All values below are estimates from a machine-learned model of what the named method would give, not calculations or measurements. Some random noise has been added.

Surrogate HSE06 puts the E<sub>bind</sub> (positive if bound) for neutral pair from neutral constituents for La on Ge's site next to interstitial S in diamond-cubic Ge (Fd-3m) at 1.8 eV.
The value we adopt for the surrogate HSE06 interstitial trapping energy of interstitial vanadium added to a vacancy decorated with three Bi on adjacent substitutional sites in diamond-cubic germanium (No. 227) (remark: all defects neutral) is 1.02 eV.
The entry for the complex formed by S at the Si position and B in an interstitial position in zinc-blende SiGe (F-43m, atomically ordered alloy) records the surrogate HSE06 binding energy for neutral pair from neutral constituents (positive means attraction) as about 2.5 eV.
Entry for a single Ga3NV defect in diamond-cubic Ge (Fd-3m): surrogate HSE06 vacancy-dopant cluster binding energy (amount by which the neutral cluster lies below all its isolated neutral parts) = 3.17 eV.
Surrogate HSE06 puts the interstitial detachment energy (cost of moving the added interstitial far from the cluster, all species neutral) for one Al atom in an interstitial position attached to a vacancy decorated with two C on adjacent substitutional sites in Si at 6.3 eV.
We report the surrogate HSE06 complex binding energy for neutral pair from neutral constituents (positive means attraction) for a complex of niobium on a lattice site and bismuth on a lattice site (Nb_Ge–Bi_Ge) in Ge as 0.8 eV.
Using surrogate HSE06, we find that the binding energy E_b (positive = bound) for neutral defects for N on Ge's site next to interstitial Zr in zinc-blende SiGe (F-43m, an ordered alloy) is 2.4 eV.
Within surrogate HSE06, the total binding energy (fully separated minus clustered, neutral charge states throughout) for the dopant-decorated vacancy Ga4V in diamond cubic elemental silicon (No. 227) comes to 5.36 eV.
With surrogate HSE06, the pairing energy (> 0 is attractive) for neutral pair from neutral constituents for the indium-carbon pair (In_Ge–Cᵢ) in zinc-blende Si₀.₅Ge₀.₅ (an ordered alloy) is about 1.1 eV.
Based on surrogate HSE06, the binding energy of the added interstitial for the Be3V cluster in diamond-cubic germanium (Fd-3m) after capturing one Ni atom in an interstitial position (remark: all defects neutral) is estimated at 1.7 eV.
With surrogate HSE06, the complex binding energy for neutral defects (positive if bound) for a manganese atom occupying a germanium lattice site paired with an oxygen atom occupying a silicon lattice site in zinc-blende Si₀.₅Ge₀.₅ (ordered alloy) is 1.9 eV.
For reference, the surrogate HSE06 interstitial trapping energy (energy before capture minus energy after, neutral charge states throughout) for the complex formed when Pd at an interstitial site joins a complex of one vacancy and two B on adjoining lattice sites in Si (silicon) is 4.0 eV.
The surrogate HSE06 number for the interstitial-to-cluster binding energy of interstitial Ru bound to a single Al3V defect in Ge (remark: all defects neutral) is 3.1 eV.
Q: What is the surrogate HSE06 capture energy (drop in energy on adding one neutral interstitial to the neutral cluster) for interstitial C attached to the P2V cluster in diamond-cubic Ge (Fd-3m)? A: 3.2 eV.
As for a Cu–Ru defect pair (Cu_{i}–Ru_{Si}) in zinc-blende Si0.5Ge0.5 (an ordered alloy), the binding energy of the complex (neutral pair from neutral constituents, isolated defects minus complex) with surrogate HSE06 comes out at about 1.52 eV.
